Estimates, from a fitted model

For each compound: ML-estimated energy of formation [eV per atom]; ML-estimated Young's modulus [GPa]; ML-estimated shear modulus G [gigapascals]; ML-estimated thermal conductivity [W/mK]; ML-estimated melting point T_m [kelvin]
MgAg₄S₆TeGe₂ -0.48, 42, 15.5, 0.280, 1024
PdN2 0.36, 190, 76, 60, 1071
Au₃V₅ (I4/mcm) -0.07, 160, 60, 9.2, 1583
Re₂Y -0.19, 170, 63, 13.7, 2670
Al₃Mn₂SmO₈ -3.17, 200, 81, 3.44, 1879
Cs₈SiTe₇Zn -1.09, 16, 6.3, 0.437, 937
NH₄AlCl₂O₈ -0.91, 33, 13.2, 1.73, 477
PbSrS₂O₇ -1.97, 63, 25.5, 1.27, 1149